Values estimated by a neural network for possibly hypothetical materials (not first-principles results)

[ML-HSE06 + spin-orbit coupling] AlAs0.875P0.125/In0.25Al0.75As0.125P0.875 on GaP0.6875Sb0.3125(001) (remark: this method failed a lab check): conduction-band offset (In0.25Al0.75As0.125P0.875 minus AlAs0.875P0.125) = -0.10 eV